* Y-Cd-In compound Y$_2$Cd$_3$In$_3$ [Pmmm]: ML-r2SCAN meta-GGA energy of formation -0.5 eV/atom
* silver aluminum fluoride (Ag$_3$Al$_2$F$_9$) [R$\bar{3}$c]: ML-r2SCAN meta-GGA energy of formation -2.7 eV/atom